Surrogate-model predictions for known or invented materials (not simulated directly).

We ran ML-r2SCAN+rVV10 on an isolated Sr solute atom in C [P63/mmc] and found that its E_sol relative to the pure solute element is 7.49 eV.